Estimates, from a fitted model

Columns: ML-estimated band gap energy [eV]; ML-estimated volume per atom [Å³/atom]
Ag3BBe2F2H4N (R3), 3.18, 11.3
SrHgSnS3.96O0.04, 2.65, 26
CdEuS4Sn (Ama2), 2.24, 25
GaCuSnTe4, 0.73, 30
Ba3Dy2Nb4S16 (Pbcn), 1.63, 24
Zn2MoCO7, 3.92, 13.1
Cl2InKO3Zn2, 4.53, 21
Bi4O4Te4Ti, 0.21, 23
Na2S6SeW, 2.02, 24
Ba6H3O30Ta9Te, 3.31, 14.0
TiCo0.27Ni0.73O3, 2.29, 10.2
MnNa3P3Sr, 0.89, 23
Ba2Cl2O2S, 4.20, 23
Al2Ge6O18Zn3, 5.53, 12.4
Sn2SbSe0.37S1.63I3, 1.56, 33
Mg0.4Mn0.6GeN2 (Pna21), 2.74, 11.9